Surrogate-model predictions

Task: estimate the surrogate HSE06 hybrid DFT result for a nearest-neighbor B_C–Sn_C pair in 3C-carborundum in F-43m.
Answer: binding energy (positive if they attract) (Fermi level at the valence band's top) 1.2 eV

Q: What does estimated HSE06 hybrid DFT give for a nearest-neighbor B_Si–O_Si pair in alpha-quartz silicon(IV) oxide?
A: The binding energy (positive if they attract) (B_Si(-1) + O_Si(-2) → B_Si–O_Si(-3)) is -1.12 eV.

Q: What does ML-predicted HSE06 hybrid DFT give for Cl on O's site next to P on O's site in theta-Al2O3 in C2/m?
A: The binding energy (positive if they attract) (Cl_O(+1) + P_O(0) → Cl_O–P_O(+1)) is 0.3 eV.

Task: estimate the surrogate HSE06 hybrid DFT result for a nearest-neighbor Zr_Zn–Mn_i pair in wurtzite zinc monoxide in P63mc.
Answer: binding energy (positive if they attract) (Zr_Zn(+2) + Mn_i(0) + e⁻ → Zr_Zn–Mn_i(+1)) 0.48 eV

Task: estimate the ML-predicted HSE06 hybrid DFT result for Cd on Ga's site next to Y on Ga's site in wurtzite GaN in P63mc.
Answer: binding energy (positive if they attract) (between neutral defects) 0.04 eV

Task: estimate the ML-HSE06 hybrid DFT result for a nearest-neighbor N_O–Cl_i pair in cubic yttrium sesquioxide in Ia-3.
Answer: binding energy (positive if they attract) (N_O(0) + Cl_i(0) → N_O–Cl_i(0)) 1.12 eV

Q: What does ML-estimated HSE06 hybrid DFT give for a nearest-neighbor Ga_P–P_In pair in ZB indium monophosphide?
A: The binding energy (positive if they attract) (Ga_P(0) + P_In(+2) → Ga_P–P_In(+2)) is 1.26 eV.

Q: What does ML-HSE06 hybrid DFT give for a nearest-neighbor H_Ge–I_Ge pair in α-germanium?
A: The binding energy (positive if they attract) (Fermi level at the valence band's top) is 2.52 eV.

Task: estimate the ML-HSE06 hybrid DFT result for Sc on Ga's site next to Si on Ga's site in β-Ga2O3 in C2/m.
Answer: binding energy (positive if they attract) (between neutral defects) 0.07 eV

Q: What does ML-estimated HSE06 hybrid DFT give for a nearest-neighbor W_In–W_Zn pair in InGaZnO4 (indium gallium zinc oxide) in P2/m (ordered alloy)?
A: The binding energy (positive if they attract) (between neutral defects) is -0.03 eV.

Task: estimate the ML-predicted HSE06 hybrid DFT result for a nearest-neighbor Ga_O–Sn_Sc pair in cubic scandium sesquioxide in Ia-3.
Answer: binding energy (positive if they attract) (Ga_O(-2) + Sn_Sc(-1) → Ga_O–Sn_Sc(-3)) 0.67 eV

Task: estimate the ML-estimated HSE06 hybrid DFT result for a nearest-neighbor K_Ga–S_As pair in zinc-blende gallium monoarsenide.
Answer: binding energy (positive if they attract) (K_Ga(-1) + S_As(+1) → K_Ga–S_As(0)) 1.1 eV

Q: What does ML-estimated HSE06 hybrid DFT give for a nearest-neighbor Mg_Ga–W_Ga pair in CuAu-I ordered In0.5Ga0.5As (ordered alloy)?
A: The binding energy (positive if they attract) (Fermi level at mid-gap) is 0.43 eV.

Q: What does surrogate HSE06 hybrid DFT give for W on Zr's site next to Y on Zr's site in monoclinic ZrO2 in P21/c?
A: The binding energy (positive if they attract) (W_Zr(-1) + Y_Zr(-1) → W_Zr–Y_Zr(-2)) is -0.12 eV.

Task: estimate the ML-predicted HSE06 hybrid DFT result for a nearest-neighbor Lu_Hf–Si_Hf pair in ordered Hf0.5Zr0.5O2 in Pc (ordered alloy).
Answer: binding energy (positive if they attract) (Lu_Hf(-1) + Si_Hf(0) → Lu_Hf–Si_Hf(-1)) 0.25 eV

Task: estimate the ML-HSE06 hybrid DFT result for a nearest-neighbor K_i–Mn_i pair in monoclinic hafnium(IV) oxide in P21/c.
Answer: binding energy (positive if they attract) (between neutral defects) 1.64 eV

Task: estimate the estimated HSE06 hybrid DFT result for a nearest-neighbor Be_C–Fe_i pair in cubic diamond (carbon).
Answer: binding energy (positive if they attract) (between neutral defects) 6.88 eV

Q: What does surrogate HSE06 hybrid DFT give for a nearest-neighbor Cl_i–F_i pair in cubic diindium trioxide?
A: The binding energy (positive if they attract) (Cl_i(+1) + F_i(0) → Cl_i–F_i(+1)) is 0.31 eV.

Q: What does estimated HSE06 hybrid DFT give for a nearest-neighbor Li_Mg–P_O pair in rock-salt magnesium monoxide?
A: The binding energy (positive if they attract) (Li_Mg(-1) + P_O(-1) → Li_Mg–P_O(-2)) is -0.29 eV.

Task: estimate the ML-predicted HSE06 hybrid DFT result for W on B's site next to interstitial Li in cubic BAs in F-43m.
Answer: binding energy (positive if they attract) (Fermi level at the conduction band's bottom) 0.79 eV

Q: What does ML-HSE06 hybrid DFT give for As on N's site next to Ti on Al's site in wurtzite AlN in P63mc?
A: The binding energy (positive if they attract) (between neutral defects) is 0.49 eV.

Task: estimate the surrogate HSE06 hybrid DFT result for a nearest-neighbor Lu_Hf–N_O pair in HfSiO4 (hafnium(IV) silicate) in I41/amd.
Answer: binding energy (positive if they attract) (Lu_Hf(-1) + N_O(+4) → Lu_Hf–N_O(+3)) 1.75 eV

Q: What does ML-estimated HSE06 hybrid DFT give for Ta on Mo's site next to Ti on Mo's site in 2H-MoS2 in P63/mmc?
A: The binding energy (positive if they attract) (Ta_Mo(-1) + Ti_Mo(-2) → Ta_Mo–Ti_Mo(-3)) is -1.01 eV.

Q: What does ML-HSE06 hybrid DFT give for a nearest-neighbor O_N–Li_i pair in BN (boron nitride) in F-43m?
A: The binding energy (positive if they attract) (O_N(-1) + Li_i(+1) → O_N–Li_i(0)) is 2.42 eV.